Values estimated by a neural network for known or invented materials (not simulated directly):

formula  space group  method  result
SmSF  Cmme  ML-r2SCAN+rVV10  hole density of states mass 1.3 m_e
BaNb(BO₃)₂  R3̄  ML-r2SCAN shifted to the HSE06 gap  refractive index at long wavelengths 1.9